According to ML-r2SCAN, the (010) surface of monoclinic RbBiO₂ (C2/c) (from the bulk band edges) has an ionization energy of 3.74 eV.
At the ML-HSE06 level, the (010) surface of monoclinic As₂O₃ (P2₁/c) (from the bulk band edges) shows an ionization energy of 6.60 eV.
According to ML-HSE06, the (100) surface of triclinic La₆ReI₁₀ (P1̄) (from the bulk band edges) has an ionization energy of 4.19 eV.
At the ML-HSE06 level, the (001) surface of monoclinic AgCr₅Se₈ (P2₁/m) (from the bulk band edges) shows an ionization energy of 4.80 eV.